Predictions of a model fitted to DFT for materials that may not exist

Calculations on rhombohedral K3Cu3P2 (#166) with ML-r2SCAN yield an estimated band gap of 1.4 eV.
With ML-r2SCAN+U, we obtain for monoclinic Rb2MnP4O12 (#14) a m_h* of 33 m_e.
With ML-r2SCAN+rVV10, we obtain for non-crystalline ZnTe9 (remark: a learned potential made the glass) a tensile modulus of 21 GPa.
Calculations on a Ge dopant on a Gd site in monoclinic Gd11Y5O24 (#5) with ML-HSE06 (remark: further charges may be stable) yield an acceptor level (-/0) above E_v of 3.5 eV.
Calculations on amorphous Pb66Hf34 oxide with ML-r2SCAN with HSE06's shift (remark: a learned potential made the glass; this method failed a lab check) yield an estimated band gap energy by the Tauc method of 2.9 eV.
Calculations on Ba2Sn3Sb6 (Pnma) with ML-r2SCAN+rVV10 yield a formation energy from the elements of -0.5 eV atom⁻¹.
Calculations on non-crystalline Te-S-Sb (22 at.% S and 3 at.% Sb, balance Te) with ML-r2SCAN+rVV10 (remark: a learned potential made the glass) yield a mass density ρ_m of 5.2 g/cm^3.
With ML-r2SCAN+rVV10, we obtain for tetragonal Ba3La4Nd2O12 (#82) a bulk modulus of 109 GPa.
With ML-r2SCAN+rVV10, we obtain for non-crystalline Se-Sb-Ag (25 at.% Sb and 15 at.% Ag, balance Se) (remark: a learned potential made the glass) a tensile modulus of 24 GPa.
With ML-r2SCAN, we obtain for monoclinic CuMg2 (#8) a formation energy from the elements of -0.1 eV atom⁻¹.
Calculations on LaCo2Ga (R-3m) with ML-PBEsol yield an intrinsic resistivity at 300 K of 43 μΩ cm.
Calculations on a Zn dopant on an Al site in cubic ordered AlSb0.125As0.875 (#216) with an ML model of the study of a defect (r2SCAN, against HSE06's band edges, with one trapped carrier's self-interaction removed) (remark: further charges may be stable) yield an E_f(defect) at E_F = (E_V + E_C)/2 for the most favorable chemical potentials of 0.4 eV.
With ML-r2SCAN, we obtain for orthorhombic SrAu3Sb2 (#71) a plasma frequency ω_p of 3.6 eV.
With ML-r2SCAN, we obtain for a (0001)-oriented surface of rhombohedral La2CdPdO6 (#148) a ΔE_CO* (r2SCAN) of -1.1 eV.
With ML-r2SCAN, we obtain for a (111)-oriented surface of cubic Ag2MnAu (#225) a work function of 4.2 eV.
With ML-HSE06 with spin–orbit coupling, we obtain for In0.25Al0.3125Ga0.4375As/In0.6875Ga0.3125As, strained to InP (110) (remark: this method failed a lab check) a conduction band offset (second layer relative to the first layer) of -0.4 eV.